These calculated values have been blurred a little, so none is exact

We ran approximate HSE06 on the first-neighbour pair formed by In at a site normally held by Ga and an interstitial F atom in hexagonal GaN (remark: In_Ga–F_i can rearrange into a lower defect; F_i can rearrange into a lower defect) and found that its neutral-state association energy is 0.34 eV.
We ran approximate r2SCAN on Sb_Si–V_Si pair [0] in SiC [F-43m] (3C, unpaired electrons: 1) and found that its energy barrier for diffusion (excluding formation) (in all three dimensions) is 4.63 eV.